Within ML-r2SCAN+rVV10, Rb3Ge3AsSe10 (#2) is found to have an estimated band gap of 1.62 eV.

Within ML-DFT (r2SCAN), Zn in Ta at 550 K is found to have a free energy of segregation to grain boundaries of -0.81 eV.

Within ML-RPBE, the (121) surface of Mg5Tl2 (Ibam) is found to have an adsorption energy of H by RPBE of -0.08 eV.

Zn and Sn on each other's sites in Ba3Zn2Sn2 (Immm) (charge: 0) was studied in ML-DFT (r2SCAN), where its energy to exchange two nearby atoms equals 0.58 eV.

The (100) surface of Mg2Cu6Li4As4Se13 (#121) was studied in ML-DFT (r2SCAN), where its surface energy equals 0.36 J/m2.

The (010) surface of InTbGe (#63) was studied in ML-BEEF-vdW, on RPBE's structures, where its adsorption energy of O by BEEF-vdW equals -1.02 eV.

the β-Ga2O3/β-(Al0.75In0.25)2O3 interface on β-Al0.25Ga1.75O3(010) was studied in an ML model of a dielectric-dependent hybrid with spin–orbit coupling (remark: this method failed a lab check), where its hole barrier from the first layer into the second equals 0.22 eV.

amorphous Ca55Si45 oxide was studied in ML-r2SCAN with HSE06's shift (remark: a learned potential made the glass; this method failed a lab check), where its estimated Tauc gap equals 6.10 eV.

FeTl3Se3 (#176) was studied in ML-hybrid DFT (HSE06), where its estimated band gap equals 1.31 eV.

Within ML-r2SCAN+rVV10 with HSE06 band edges, a sulfur atom occupying a fluorine lattice site (S_F) in Te2O3F2 (#2) (remark: further charges may be stable) is found to have a transition level above valence band (+1/0) of 1.69 eV.

the a-GeO2/In2AsP interface was studied in ML-r2SCAN with hybrid band edges (remark: a learned potential made the glass; this method failed a lab check), where its electron barrier equals 1.86 eV.

Within ML-PBEsol+U, ordered Sr0.5Ca0.5Ta4O9 (#2) is found to have a static permittivity of 26.8.

Si(111) contacted by Rh3Se8 was studied in ML-r2SCAN with HSE06 band edges (remark: this method failed a lab check), where its electron barrier equals 0.35 eV.

C16H20N2O (C2) was studied in ML-r2SCAN+rVV10 (remark: without LO-TO splitting), where its top optical phonon equals 3232 cm-1.

Within ML-DFT (r2SCAN), Ga21Ge4BAs3 (#164) is found to have a shear modulus of 34.4 GPa.

Pd3InTi2Ca (#71) was studied in ML-DFT (r2SCAN), where its plasma frequency equals 2.47 eV.

Within an ML model of a dielectric-dependent hybrid with spin–orbit coupling, the β-Al0.75In0.5Ga0.75O3/β-(Al0.125Ga0.875)2O3 interface on β-Al0.25In0.25Ga1.5O3(−201) (remark: this method failed a lab check) is found to have an electron barrier from the first layer into the second of -0.12 eV.

The (001) surface of Al2Co (#70) was studied in ML-r2SCAN+rVV10, where its surface energy equals 1.97 J/m2.

P at infinite dilution in In (#139) was studied in ML-DFT (r2SCAN), where its heat of solution from its element equals 0.86 eV.

Within ML-r2SCAN+rVV10 with HSE06 band edges, the Cu2SnTe3(010) (Imm2)/In2O3(110) (Ia-3) interface (remark: this method failed a lab check) is found to have an electron barrier of -0.06 eV.

CuRb3Te2 (#167) was studied in ML-r2SCAN+rVV10, where its hole mass equals 8.2 m_e.

Within ML-DFT (r2SCAN), V9GeIr2O24 (#20) is found to have a plasma frequency of 0.68 eV.

Within ML-DFT (r2SCAN), a largely disordered PtZr gate electrode on a-HfO2 (remark: a learned potential made the glass) is found to have a unrelaxed work of separation of 3.83 J/m².

A neutral oxygen vacancy (V_O) in PbNb2MnBa2O9 (#164) (O-rich) was studied in ML-DFT (r2SCAN), where its defect formation energy equals 5.44 eV.